ML-r²SCAN+U and HSE06 gives F2 Fe1 Ga1 O2 (Pnma) a static dielectric constant of 12. ML-DFT (r2SCAN) gives Ag3 In4 Li1 Te8 (I-42d) a mean κ$_{lat}$ at 300 K with no phonon–isotope scattering (r2SCAN phonon BTE) of 1.4 W m⁻¹ K⁻¹.